Estimates, from a fitted model

# ML-estimated bulk modulus K [GPa]; ML-estimated Young's modulus [GPa]; ML-estimated volume per atom V₀ [Å³]
magnesium nitride Mg2N = 80 110 14.3
ytterbium germanide Yb4Ge3 (I-43d, No. 220) = 64 75 24
silver bismuth oxide AgBiO2 = 63 53 17.5
zinc sodium oxide Zn0.22Na2.78O4 = 44 54 12.9
palladium fluoride PdF = 90 65 13.5
Ba2CaCu2(ErO4)2 = 110 161 14.0
magnesium silicide MgSi = 61 96 19.1
TeRu = 130 145 19.2
dicalcium iron hexahydride (Fm-3m, No. 225) = 62 115 9.7
ZnTbO2I = 55 68 19.4
Mg2Si3C4 = 160 286 11.0
Gd2SnPt2 = 110 111 22
zirconium titanium sulfide Zr0.2Ti0.8S2 = 46 67 19.8
Sr2FeReO6 = 170 160 12.3
RbYFe4As4 = 61 89 19.2
Ca0.1Au0.9 intermetallic = 140 79 17.9
NbAl2 intermetallic = 140 231 16.1
lithium nickel molybdenum carbide Li0.58Ni2Mo3C0.42 = 240 240 12.9
SrMg(GeO3)2 = 100 141 12.5
BaCl2O6 = 27 28.4 16.2
Tb2Pd2Au intermetallic = 100 95 21
titanium iron oxide Ti3Fe2O9 = 180 213 11.1
TaTe0.59Se1.41 = 47 64 23
lithium magnesium fluoride LiMgF3 = 90 125 9.8
lutetium oxide LuO12 = 18 28.3 15.1
iron calcium strontium oxide FeCa1.805Sr0.095O4 = 140 151 12.1
SrV6Au2C3S5 = 120 138 15.1
Cs3H5Zn (I4/mcm, No. 140) = 11 20.9 24
Ti2MgC = 110 174 14.9
Ba(BiH4)2 = 18 29.4 15.9
magnesium molybdenum sulfide MgMo4S8 = 100 123 17.9
gadolinium cobalt nickel boride GdCo0.6Ni2.4B0.44 = 130 148 13.9